Machine-learning estimates for real and hypothetical materials (not calculations)

| Crystal | Method | Remark | Barrier height for holes going from the film to the substrate [eV] |
|---|---|---|---|
| P4/nmm LaOCl(001) on R-3c Ga$_{2}$O$_{3}$(0001) | ML-r²SCAN+rVV10 with HSE06 band edges | - | -0.80 |
| P6$_{3}$22 SrTa$_{4}$O$_{11}$(10-12) on R3m RbIO$_{3}$(11-20) | ML-r²SCAN+rVV10 with HSE06 band edges | - | -0.23 |
| P4$_{2}$/mnm Bi$_{2}$MgO$_{6}$(110) on Ia-3 La$_{2}$O$_{3}$(110) | ML-r²SCAN+rVV10 with HSE06 band edges | - | -0.82 |
| Fm-3m CaF2(110) on P63mc MgTe(10-10) | ML-r²SCAN+rVV10 with HSE06 band edges | - | -5.15 |
| P63/mmc WS2(0001) on P4mm PbTiO3(210) | ML-r²SCAN+rVV10 with HSE06 band edges | - | 0.24 |
| Pm-3m RbHgF$_{3}$(110) on I4/mmm Ca$_{4}$Bi$_{2}$O(001) | ML-r²SCAN+rVV10 with HSE06 band edges | - | -2.48 |
| R-3m MgCN$_{2}$(01-12) on P2$_{1}$2$_{1}$2$_{1}$ KAs(001) | ML-r²SCAN+rVV10 with HSE06 band edges | - | -3.30 |
| Fm-3m CaF2(111) on P21/c Ba2TiO4(10-1) | ML-r²SCAN+rVV10 with HSE06 band edges | - | -2.84 |
| Fm-3m KF(100) on Fdd2 Au$_{2}$O$_{3}$(110) | ML-r²SCAN+rVV10 with HSE06 band edges | - | -2.34 |
| I4/mmm Ca$_{4}$P$_{2}$O(101) on Pnma Ca$_{2}$Si(001) | ML-r²SCAN+rVV10 with HSE06 band edges | - | -1.30 |
| P3$_{1}$21 Te(10-10) on C2/m MgV$_{2}$O$_{6}$(001) | ML-r²SCAN+rVV10 with HSE06 band edges | - | 2.98 |
| P4/nmm PrOBr(001) on P-3m1 SnSe2(0001) | ML-r²SCAN+rVV10 with HSE06 band edges | 4f levels left out | -1.20 |
| I-42d AgAlTe$_{2}$(110) on Pm-3m PbTiO$_{3}$(100), lattice match 2 | ML-r²SCAN+rVV10 with HSE06 band edges | - | 1.95 |
| Fm-3m NaCl(100) on Pnnm OsSb2(110) | ML-r²SCAN+rVV10 with HSE06 band edges | - | -2.62 |
| F-43m CdS(110) on P6$_{3}$/mmc LiO(10-10) | ML-r²SCAN+rVV10 with HSE06 band edges | - | -1.00 |
| Fm-3m CaS(100) on Pnma SrCaSn(101) | ML-r²SCAN+rVV10 with HSE06 band edges | - | -2.71 |
| Fm-3m KCl(100) on Fd-3m Ag$_{2}$MoO$_{4}$(111) | ML-r²SCAN+rVV10 with HSE06 band edges | - | -1.72 |
| Cmc2$_{1}$ BaZnF$_{4}$(110) on R-3m RbHoSe$_{2}$(0001) | ML-r²SCAN+rVV10 with HSE06 band edges | 4f levels left out | -4.49 |
| Fdd2 PtF$_{4}$(010) on Cmc2$_{1}$ Ag$_{2}$GeS$_{3}$(110) | ML-r²SCAN+rVV10 with HSE06 band edges | - | -1.64 |
| R-3m RbLaO$_{2}$(10-14) on P2$_{1}$/c TaON(100) | ML-r²SCAN+rVV10 with HSE06 band edges | - | 1.08 |
| P6$_{3}$/mmc WS$_{2}$(0001) on R-3c LaAlO$_{3}$(10-14) | ML-r²SCAN+rVV10 with HSE06 band edges | - | 2.12 |
| Fm-3m ThO$_{2}$(111) on P-3m1 CaO$_{2}$H$_{2}$(0001) | ML-r²SCAN+rVV10 with HSE06 band edges | - | 0.35 |
| Cmcm InBr(010) on I-42d AgInS2(101) | ML-r²SCAN+rVV10 with HSE06 band edges | - | 0.88 |
| P-4m2 AlInP$_{2}$(100) [zincblende (110)] on F-43m GaN(110) | ML-r²SCAN+rVV10 with HSE06 band edges | - | 1.23 |
| Ia-3 Lu$_{2}$O$_{3}$(100) on P-3m1 Mg$_{3}$Nb$_{6}$O$_{11}$(01-12) | ML-r²SCAN+rVV10 with HSE06 band edges | - | -3.35 |
| R-3m KBiS2(10-14) on Pm-3m SrTiO3(100) | ML-r²SCAN+rVV10 with HSE06 band edges | - | 1.40 |
| I-42d CuBSe2(101) on Pna21 CdP2(100), fit 2 | ML-r²SCAN+rVV10 with HSE06 band edges | - | 0.29 |
| Fd-3m MgAl$_{2}$O$_{4}$(100) on P4$_{2}$/mnm SnO$_{2}$(110) | ML-r²SCAN+rVV10 with HSE06 band edges | - | -0.33 |
| R-3m KPrS2(10-14) on F-43m YPtSb(100) | ML-r²SCAN+rVV10 with HSE06 band edges | 4f levels left out | -2.83 |
| I4/mmm BaO$_{2}$(001) on Pnma Sr$_{2}$Ge(001) | ML-r²SCAN+rVV10 with HSE06 band edges | - | -2.72 |
| C2/m Al$_{2}$O$_{3}$(100) on Fm-3m LiCl(100) | ML-r²SCAN+rVV10 with HSE06 band edges | - | -0.08 |
| P4$_{2}$/nmc ZrO$_{2}$(101) on Pnma BaCO$_{3}$(001) | ML-r²SCAN+rVV10 with HSE06 band edges | - | -1.12 |